formula, space group, system, theory, remark, result
Cu3Au (111)/HfN (110) (rock salt structure), -, -, ML-r2SCAN+rVV10, this method failed a lab check, work of separation 3.0 J/m²
potassium tritelluride, "Cmc2_1, orthorhombic", -, ML-r2SCAN and r2SCAN+rVV10, -, static permittivity 14
cubic PtP2 (110) on hexagonal Na3Sb (0001), -, -, ML-r2SCAN+rVV10, this method failed a lab check, work of separation 0.9 J/m²
cubic La (110) on cubic ZrO2 (110), -, -, ML-r2SCAN+rVV10, this method failed a lab check, work of separation 1.9 J/m²
(10-10) V2Mn3O8 surface, "P6_3mc, hexagonal", -, ML-r2SCAN+U, -, surface energy 0.9 J/m2
ZrTi2N, "Cmmm, orthorhombic", "neutral Zr vacancy defect (Vac_Zr), Zr-rich", ML-r²SCAN, -, defect formation energy 4.5 eV
α-In2Se3 monolayer (octahedral In down) in contact with RhTe2, -, -, ML-r2SCAN+rVV10 with HSE06 band edges, this method failed a lab check, electron barrier -0.1 eV
(010) Hf2W13Sn3 surface, "Cmm2, orthorhombic", -, ML-RPBE, -, adsorption energy of H by RPBE 0.0 eV